Estimates for ideal, clean interfaces

crystal; theory; remark; interfacial work of separation [J m-2]
P6/mmm LaGa2(10-11) on Pm-3m BaSnO3(110); ML-estimated r2SCAN+rVV10; this method failed a lab check: work of separation; 2.21
P63/mmc La(0001) on P4/nmm CuMnAs(100); ML-estimated r2SCAN+rVV10; -; 2.55